1. ZnCdSe (Zn fraction 0.1875)–Hg0.1875Cd0.1875Mg0.625S0.9375Te0.0625 heterointerface, coherently strained to (110)-oriented InP: ML-HSE06 + spin-orbit coupling (remark: this method failed a lab check) CBO (second layer relative to the first layer) 0.3 eV